# Values estimated by a neural network for possibly hypothetical materials

cesium nickel nitride (Cs3NiN3) [P2_1/c] | ML-r²SCAN+U | energetic preference for ferromagnetism over the lowest-lying alternative ordering: -9 meV per magnetic atom